Estimates, from a fitted model

For each compound: ML-estimated nanoindentation hardness [HV]; ML-estimated bulk modulus B [GPa]; ML-estimated Hill shear modulus [gigapascals]; ML-estimated atomic volume Ω [Å³]
HfZrZn | 350 103 51 20.0
SmNiTe (space group P2_13) | 380 75 35.1 22.3
NdRh3C | 410 181 61 14.48
Na3Ta2PSe11 | 130 20.5 9.6 25.9
CoNi2 | 130 189 83 10.94
V5GaGe2 | 900 166 94 14.10
Co0.9Mn0.1 | 240 163 82 11.47
CoO12 | 210 12.2 9.3 14.68
Ta0.9Re0.1 | 430 216 84 17.74
Sn12Pd | 140 55 19.0 26.0
Ag3BiS3 | 110 32.2 9.1 22.1
LuC6 | 2200 157 109 9.79
MgZrWC3 (space group Fm-3m) | 1600 218 141 11.63
SrSm0.9Pr0.1CuS3 | 290 61 32.4 22.3
SrTbSmSe3 | 280 56 31.3 26.5
Cr2GeB | 800 185 107 10.99